ML estimates for known or invented materials (not first-principles results):

1. rhombohedral intermetallic Mg2AuGa3 [R-3m]: ML-r²SCAN, quasi-harmonic to first order mean linear thermal expansion coefficient at 300 K from r2SCAN 20.6 ppm/°C
2. orthorhombic cobalt boride (Co2B) [Pnma]: ML-r²SCAN, quasi-harmonic to first order mean linear thermal expansion coefficient at 300 K from r2SCAN 9.8 ppm/°C
3. Fr2Pb2Ge2O7 [P-3m1]: ML-r²SCAN+rVV10 direction-averaged coefficient of linear thermal expansion (CLTE) at 300 K 12.9 ppm/°C
4. triclinic AlSnBiB3O9 [P-1]: ML-r²SCAN, quasi-harmonic to first order mean linear thermal expansion coefficient at 300 K from r2SCAN 6.2 ppm/°C